Estimates, from a fitted model

ML-estimated room-temperature thermal conductivity [W/(m K)]:
TbCoSeO = 3.0
Cu3SnTe4 = 6.6
PSNF6 = 1.2
K6TiCd9Te14 = 0.57
Si3Re0.1N3.61O0.22 = 26
Mg2Ge0.87Si0.13 = 4.1
Sr6AlN5 (No. 193) = 1.9
NdAsSe3 = 0.77
Pr0.01Y0.99VO4 = 9
Dy0.1Gd1.9SCl4 = 0.9
Ce2Sb2Te = 1.9
CdBiSeO = 1.0
Tm3Fe5O12 = 5.4
CaCu2Ag2Se4 = 1.4
AgPd10 = 70
YHfSb = 11
Al1.7In0.3O3 = 7.4
PZnGeAs = 10
Bi3Y5O12 = 2.2
Ca4.25Sr0.75Al2Sb6 = 1.2
Ru21Al6Sb2 = 10
Mg0.005Mn0.97Fe0.02Ge0.72C0.28O3 = 2.6
TlGaTe2MoO9 = 1.0
Cd0.8Sr0.2F2 = 1.5